Estimates, from a fitted model

Columns: ML-estimated rigidity modulus [GPa]; ML-estimated Debye temperature Θ_D [kelvins]; ML-estimated melting point [K]
MoMnAl | 90 490 1786
MoNi12 | 80 440 1558
Ga2V | 75 410 1289
Al0.05Cu2Ge0.95S3 | 30 330 1097
MgSb2F12 | 20 290 607
WVNb | 67 320 2472
CrAuF6 | 13 200 533
Y2CN2O2 | 31 370 2065
Na0.968Ca0.05Al0.95Mg0.032Si2O6 | 80 770 1651
Cs2Al4O7 | 42 410 1774
Ca2.99Mg0.01Fe1.93Al0.07Si3O12 | 90 730 1812
Nb3N | 100 400 2236
HfB2C2 (P4/mbm, #127) | 140 610 2852
Zr3Y4O12 | 90 560 2641
Mg1.8Mn0.2Si0.49Ge0.5Bi0.01 | 45 440 1224
Cd5Nd6Ge7 | 46 280 1555
H6COP4 | 6.4 270 402
Zr3Ba2 | 14 160 1229
Tl3TeCl7 | 8 130 649
CdAgF3 | 21 250 964
IrPbSi2O8 | 38 330 1247
CuH2 (Fm-3m, #225) | 30 420 631
VZn2 (P6222) | 62 390 1354